ML estimates for materials that may not exist.

ML-HSE predicts that a (111)-oriented surface of InAl₂Sb₃ (indium aluminum antimonide) (Cc, monoclinic) (from the bulk band edges) has an ionisation energy of 5.02 eV.
ML-r²SCAN predicts that a (101)-oriented surface of Cu₂FeInS₄ (copper iron indium sulfide) (I-42m, tetragonal) (from the bulk band edges) has an ionisation energy of 5.71 eV.
ML-HSE gives a (11-20)-oriented surface of Mg₄FeO₅ (magnesium iron oxide) (R3m, rhombohedral) (from the bulk band edges) an ionisation energy of 4.06 eV.
ML-HSE gives a (100)-oriented surface of vanadium monoselenide (Fm-3m, cubic) (from the bulk band edges) an ionisation energy of 4.80 eV.
ML-HSE predicts that the (010) surface of Cu2ZnGeTe4 (Pmn21) (from the bulk band edges) has an ionisation energy of 4.89 eV.
ML-HSE predicts that a (100)-oriented surface of C₁₄H₁₆Ag₂F₆N₆O₈S₂ (C2/m, monoclinic) (from the bulk band edges) has an ionisation energy of 5.30 eV.
ML-HSE gives the (11-20) surface of MgSiF6 (P312) (from the bulk band edges) an ionisation energy of 11.90 eV.
ML-HSE predicts that a (311)-oriented surface of PtTiCl₆ (platinum titanium chloride) (Fdd2, orthorhombic) (from the bulk band edges) has an ionisation energy of 7.87 eV.